Estimated by a model fitted to DFT

P63/mmc NbSe2(0001)/P63/mmc MoSe2(0001) interface / ML-r²SCAN+rVV10 (remark: this method failed a lab check: work of separation) / work of separation W_sep: 0.41 J/m²
Pmn21 Ag3AsS4(010)/C2/c PrNbO4(22-1) interface / ML-r²SCAN+rVV10 / work of separation W_sep: 0.76 J/m²
P6/mmm YGa2(10-11)/I4/mmm VNi3(101) interface / ML-r²SCAN+rVV10 / work of separation W_sep: 3.78 J/m²
La(001) on Ga2O3(0001) (corundum structure) / ML-r²SCAN+rVV10 (remark: this method failed a lab check: a work of adhesion's change between two substrates) / work of separation W_sep: 2.66 J/m²